A fitted model's guesses for known or invented materials (not simulated directly):

We ran ML-r²SCAN on Ag2SiTeS2 [Cmc2_1, #36] and found that its ε_inf is 7.5.

When SrCa8Mg3P4N4 [Ibam] is calculated with ML-r2SCAN and r2SCAN+rVV10, the ε_inf is 6.9.

We ran ML-r2SCAN and r2SCAN+rVV10 on Li3(TeO3)(OH) [P21/m] and found that its ε_inf is 2.9.

When LaV4Bi7As4O32 [P-1] is calculated with ML-HSE, the ε_inf is 4.7.

We ran ML-HSE on Y2Th3Ga14N20 [P21] and found that its ε_inf is 5.8.

When Ho2O2(TeO4) [C2/c, #15] is calculated with ML-r²SCAN, the ε_inf is 4.0.

When CaTa2O6 [P-31m, #162] is calculated with ML-HSE, the ε_inf is 3.7.

We ran ML-r²SCAN on Mg2SnSe2S2 [P-1, #2] and found that its r2SCAN high-frequency relative permittivity is 5.7.

We ran ML-r2SCAN+rVV10 and HSE06 on K2CoTe2 [Ibam, #72] and found that its ε_inf is 4.6.

We ran ML-PBE0 on BaSrSiO3(CN2) [R3c] and found that its ε_inf is 2.8.

We ran ML-r²SCAN on Sr2PrAlO5 [P21] and found that its ε_inf is 3.5.

When FePt2(CN)6 [P-3, #147] is calculated with ML-r2SCAN and r2SCAN+rVV10, the ε_inf is 3.9.

We ran ML-r²SCAN on CaMg2Cd3S6 [Pmc2_1, #26] and found that its ε_inf is 4.5.

We ran ML-HSE on RbKPdTeO5 [P2_1/m, #11] and found that its ε_inf is 3.2.

We ran ML-r²SCAN on NaYO2 [C2/c] and found that its ε_inf is 3.4.

We ran ML-HSE on CuAu2PS4 [I222, #23] and found that its ε_inf is 6.5.

We ran ML-r²SCAN on Rb2SrTi2O6 [I4/mmm, #139] and found that its ε_inf is 4.0.

When Nd3FeGaS7 [P6_3, #173] is calculated with ML-HSE, the ε_inf is 6.3.

When Tl2Hg2MoBr8 [C2/m, #12] is calculated with ML-HSE, the ε_inf is 4.9.

When K6Sn2MoSe3O16 [Pmmn, #59] is calculated with ML-r²SCAN, the r2SCAN high-frequency relative permittivity is 3.1.

When škáchaite (CaCo(CO3)2) is calculated with ML-HSE, the ε_inf is 2.9.

We ran ML-r²SCAN on CuH18C19Br3N7 [P-1, #2] and found that its r2SCAN high-frequency relative permittivity is 3.1.

We ran ML-r²SCAN on Bi2MgSe4 [Fd-3m, #227] and found that its r2SCAN high-frequency relative permittivity is 9.

When KMgGaF6 [P42nm] is calculated with ML-r²SCAN, the r2SCAN high-frequency relative permittivity is 2.0.

When Li2InIrS4 [R-3m] is calculated with ML-r²SCAN, the r2SCAN high-frequency relative permittivity is 7.8.

We ran ML-r2SCANh on Ag2ZnSiTeSe3 [Cm, #8] and found that its ε_inf is 7.1.

We ran ML-PBEsol+U on ZnMnGeO4 [Pnma] and found that its ε_inf is 4.0.

We ran ML-r2SCANh on Rb2HgS2 [I4/mmm, #139] and found that its ε_inf is 3.2.

We ran ML-r²SCAN on CaGdTiNbO7 [Imma] and found that its ε_inf is 5.3.

We ran ML-r²SCAN on Cs3InBi2Te2Se4 [P-3m1, #164] and found that its ε_inf is 9.

We ran ML-PBEsol+U on Ca3Be9As8O32 [Amm2, #38] and found that its ε_inf is 3.1.

When W12Po2Se11Te11 [Cm, #8] is calculated with ML-r²SCAN, the r2SCAN high-frequency relative permittivity is 13.